{"compound": "ZrHfN2", "space_group": "No. 194", "system": "neutral vacancy on the N sublattice (VN), μ_N at the N-rich limit", "method": "ML-r2SCAN meta-GGA", "defect formation energy [eV]": 4.12}
{"compound": "RuInO4", "space_group": "No. 14", "system": "(110) facet", "method": "ML-r2SCAN meta-GGA", "surface energy σ [J/m^2]": 1.10}